crystal & space group & case & functional & remark & ε(+1/0) − E_v [eV] \\
\hline
MgSeO4·2H2O & #220 & antisite selenium on the hydrogen sublattice & ML-r2SCAN with HSE06 band edges & further charges may be stable & 3.4 \\
Ba3 P2 Se8 & #14 & sodium-for-barium substitution & ML-r2SCAN+rVV10 with HSE06 band edges & further charges may be stable & 0.2 \\